ML-r2SCAN with HSE06 band edges predicts that a nitrogen-on-oxygen substitution (NO) in Sr4Sn3O10 in I4/mmm, tetragonal (remark: further charges may be stable) has an E(0/-) - E_VBM of 2.08 eV.